Estimates for ideal, clean interfaces

crystal, method, remark, work of separation [J/m²]
NiSb2 (010) [Pnnm] grown on ZrO2 (100) [Pca2_1], estimated r2SCAN+rVV10, this method failed a lab check: work of separation, 0.42
CdSnP2 (101) [I-42d] grown on BaZnOS (110) [Cmcm], estimated r2SCAN+rVV10, -, 0.99
TiN (001)/TiAl-terminated antiperovskite-structured Ti3AlN (001) stack, estimated r2SCAN+rVV10, "this method has passed no lab check, and failed one on pairs that react", 2.12
TbMg (100) [Pm-3m] grown on ZrGe2 (021) [Cmcm], estimated r2SCAN+rVV10, -, 2.67
YSi2 (10-10) [P6/mmm] grown on InN (10-10) [P6_3mc], estimated r2SCAN+rVV10, this method failed a lab check: work of separation, 1.88
FeNi3 (111) [Pm-3m] grown on NbSi2 (0001) [P6_222], estimated r2SCAN+rVV10, -, 4.35
Ag (001)/HfO2 (100) (polar orthorhombic hafnia type) stack, estimated r2SCAN+rVV10, this method failed a lab check: a work of adhesion's change between two substrates, 0.73
Pm-3n Nb3Au(110) on Fm-3m Ag(111), estimated r2SCAN+rVV10, -, 3.04